Output of a DFT surrogate for real and hypothetical materials.

When Ni7PtSi8(-111) surface (space group #2) is calculated with ML-BEEF-vdW, on RPBE's structures, the BEEF-vdW hydrogen adsorption energy E_ads is -0.42 eV.
We ran ML-r²SCAN on a learned potential's paths on Ag diffusion via vacancies in Ag3PS4 (space group #31) (ion charge: 1, path: the easiest) and found that its migration barrier is 0.28 eV.